Machine-learning estimates, not calculations

2H-WSe2 in P63/mmc, Be on W's site next to Nb on W's site / estimated DFT-HSE06 / binding energy (positive if they attract) (Fermi level at the conduction band's bottom) -1.31 eV
4H-silicon carbide in P63mc, complex of a substitutional Al impurity at the Si site and a substitutional Cl impurity at the C site (Al_Si–Cl_C) / ML-DFT-HSE06 (remark: shallow levels aren't counted) / transition level above valence band (+1/0) 2.52 eV
cubic gallium antimonide, complex of a substitutional C impurity at the Sb site and a substitutional Zr impurity at the Ga site (C_Sb–Zr_Ga) / ML-estimated DFT-HSE06 / binding energy (positive if they attract) (between neutral defects) 1.23 eV
hafnium silicate (HfSiO4) in I41/amd, complex of a substitutional La impurity at the Hf site and a substitutional Nb impurity at the Hf site (La_Hf–Nb_Hf) / ML-estimated DFT-HSE06 (remark: shallow levels aren't counted) / transition level above valence band (+1/0) 0.27 eV
tetragonal SrTiO3 in I4/mcm, Mg on Ti's site next to Sn on Ti's site / ML-predicted DFT-HSE06 / binding energy (positive if they attract) (Mg_Ti(-2) + Sn_Ti(0) → Mg_Ti–Sn_Ti(-2)) -0.11 eV
rutile germanium dioxide in P42/mnm, complex of a substitutional Y impurity at the Ge site and an interstitial Li atom (Y_Ge–Li_i) / surrogate DFT-HSE06 (remark: shallow levels aren't counted) / transition level above valence band (+1/0) 0.37 eV
zirconia (ZrO2) in P21/c, Mo_i diffusion, monoclinic, charge state 0 / ML-estimated DFT-HSE06 / migration barrier 2.68 eV
cubic Y2O3 in Ia-3, Nb on Y's site next to interstitial K / surrogate DFT-HSE06 (remark: shallow levels aren't counted) / transition level above valence band (+1/0) 5.37 eV
alpha-alumina in R-3c, complex of a substitutional As impurity at the O site and an interstitial Li atom (As_O–Li_i) / estimated DFT-HSE06 (remark: shallow levels aren't counted) / transition level above valence band (+3/+2) 1.39 eV
2H-aluminum nitride, complex of a substitutional Mg impurity at the Al site and a substitutional Mn impurity at the Al site (Mg_Al–Mn_Al) / ML-predicted DFT-HSE06 / binding energy (positive if they attract) (Mg_Al(-1) + Mn_Al(0) → Mg_Al–Mn_Al(-1)) 0.16 eV
A-lanthanum oxide, complex of a substitutional N impurity at the O site and a substitutional Ta impurity at the La site (N_O–Ta_La) / ML-estimated DFT-HSE06 / binding energy (positive if they attract) (Fermi level at mid-gap) 0.88 eV
molybdenite (molybdenum disulfide) in P63/mmc, complex of a substitutional Nb impurity at the Mo site and a substitutional Sb impurity at the Mo site (Nb_Mo–Sb_Mo) / ML-predicted DFT-HSE06 / binding energy (positive if they attract) (Nb_Mo(-1) + Sb_Mo(-1) → Nb_Mo–Sb_Mo(-2)) -0.47 eV
wurtzite ZnO in P63mc, C on Zn's site next to interstitial Li / ML-DFT-HSE06 / binding energy (positive if they attract) (Fermi level at the conduction band's bottom) 0.87 eV
zinc blende Si0.5Ge0.5, complex of a substitutional C impurity at the Si site and an interstitial Cu atom (C_Si–Cu_i), ordered arrangement of the alloy atoms / ML-predicted DFT-HSE06 / binding energy (positive if they attract) (C_Si(0) + Cu_i(-1) → C_Si–Cu_i(-1)) 0.51 eV
β-Si3N4 in P63/m, C on N's site next to K on Si's site / ML-predicted DFT-HSE06 / binding energy (positive if they attract) (Fermi level at the valence band's top) 2.6 eV
monoclinic HfO2 in P21/c, interstitial O next to interstitial vanadium (V, which isn't a vacancy) / ML-predicted DFT-HSE06 (remark: shallow levels aren't counted) / transition level above valence band (0/-1) 3.87 eV
zircon (ZrSiO4), complex of a substitutional Al impurity at the Si site and a substitutional Ta impurity at the Si site (Al_Si–Ta_Si) / surrogate DFT-HSE06 (remark: shallow levels aren't counted) / transition level below conduction band (-1/-2) 0.6 eV
diamond cubic silicon in Fd-3m, complex of an interstitial Na atom and an interstitial vanadium atom / estimated DFT-HSE06 (remark: shallow levels aren't counted) / transition level above valence band (+1/0) 0.92 eV
zinc blende aluminum arsenide in F-43m, complex of an Al vacancy and an interstitial Co atom (V_Al–Co_i) / estimated DFT-HSE06 (remark: shallow levels aren't counted) / transition level above valence band (-1/-2) 0.96 eV
Cu2O in Pn-3m, C migration by the interstitial mechanism, cuprite, charge +4 / ML-DFT-r2SCAN / migration barrier 1.16 eV
wurtzite GaN in P63mc, Sc on Ga's site next to interstitial Mn / surrogate DFT-HSE06 (remark: shallow levels aren't counted) / transition level above valence band (+3/+2) 0.6 eV
alpha-quartz silica, complex of a substitutional B impurity at the Si site and an interstitial Cu atom (B_Si–Cu_i) / ML-estimated DFT-HSE06 / binding energy (positive if they attract) (B_Si(-1) + Cu_i(+1) → B_Si–Cu_i(0)) 1.67 eV
zinc-blende ZnSe in F-43m, cubic, pair made of a B atom occupying a Zn lattice site and a F atom occupying a Se lattice site / ML-estimated DFT-HSE06 (remark: shallow levels aren't counted) / transition level above valence band (+2/0) 1.76 eV
indium phosphide (InP) in F-43m, V_P-mediated S_P diffusion, zinc-blende, charge state -2 / ML-DFT-HSE06 / migration barrier 2.37 eV
ordered Hf0.5Zr0.5O2 in Pc, complex of a substitutional As impurity at the Zr site and an O interstitial (As_Zr–O_i), ordered arrangement of the alloy atoms / ML-predicted DFT-HSE06 / binding energy (positive if they attract) (As_Zr(-1) + O_i(-2) → As_Zr–O_i(-3)) 0.43 eV
IGZO (InGaZnO4) in P2/m, complex of a substitutional Al impurity at the Zn site and a substitutional Si impurity at the O site (Al_Zn–Si_O), ordered arrangement of the alloy atoms / ML-DFT-HSE06 / binding energy (positive if they attract) (Fermi level at the conduction band's bottom) 1.13 eV
diamond-cubic germanium in Fd-3m, complex of an interstitial Cr atom and an interstitial Mn atom (Cr_i–Mn_i) / estimated DFT-HSE06 / binding energy (positive if they attract) (Fermi level at mid-gap) 0.74 eV
h-boron nitride, complex of a substitutional Al impurity at the B site and a substitutional Sr impurity at the B site (Al_B–Sr_B) / ML-DFT-HSE06 / binding energy (positive if they attract) (Al_B(0) + Sr_B(0) → Al_B–Sr_B(0)) 0.89 eV
zinc blende ZnS in F-43m, complex of a substitutional Ta impurity at the Zn site and a S interstitial (Ta_Zn–S_i) / ML-DFT-HSE06 (remark: shallow levels aren't counted) / transition level above valence band (+1/0) 2.51 eV
rutile tin dioxide in P42/mnm, complex of a substitutional In impurity at the Sn site and a substitutional In impurity at the Sn site (In_Sn–In_Sn) / ML-estimated DFT-HSE06 (remark: shallow levels aren't counted) / transition level above valence band (0/-1) 0.92 eV
zinc blende gallium arsenide, complex of an As-on-Ga antisite and a substitutional Be impurity at the Ga site (As_Ga–Be_Ga) / ML-estimated DFT-HSE06 (remark: shallow levels aren't counted) / transition level above valence band (0/-1) 1.09 eV
cubic diamond (carbon), complex of substitutional S and an interstitial K atom (S_C–K_i) / ML-DFT-HSE06 (remark: shallow levels aren't counted) / transition level above valence band (+1/0) 3.54 eV